The following values are all machine-learning estimates of the named functional's results, rather than calculations or measurements. Some random noise has been added.

Our surrogate HSE06 estimate of the neutral-state binding energy for bulk 2H-MoS2 containing an interstitial Au atom and Cu at an interstitial site as nearest neighbours is 0.5 eV.
With surrogate HSE06, the association energy (energy released on pairing, with all species neutral) for a defect pair in germanium with a single Cl atom replacing Ge next to the Cd_Ge substitutional defect is about 1.5 eV.
For the Be_In substitutional defect directly beside Ag occupying one In site in In0.5Ga0.5As, with In and Ga in alternate (001) planes (the real alloy is mostly random), the surrogate HSE06 binding energy (energy released when two neutral defects form a neutral pair) is 0.2 eV.
Note on an overlayer of W(110) on rock salt-type HfC(001) with an amount of N equivalent to 0.25 ML at the buried interface (remark: this method has passed no lab check, and failed one on pairs that react): work of separation with surrogate r2SCAN+rVV10 is about 3.11 J/m2.
If you need the interfacial work of separation (both surfaces relaxed, impurity retained by the one that binds it more strongly) for the Sn(100)/rhombohedral MoB2-type MoB2(10-14) junction incorporating Ti at 0.40 monolayer coverage (remark: this method has passed no lab check, and failed one on pairs that react), surrogate r2SCAN+rVV10 gives 2.6 J/m2.
When the nearest-neighbour pair of an extra Mn atom between lattice sites and substitutional H on the Si site in SiGe (F-43m) (remark: all defects neutral) is treated with surrogate HSE06, the defect-defect binding energy is about 2.49 eV.
Estimated defect-pair binding energy (all species neutral, positive for attraction) for the Sn_Al substitutional defect in the first coordination shell of one Cr atom in an interstitial position in θ-Al2O3 (surrogate HSE06): 0.6 eV.
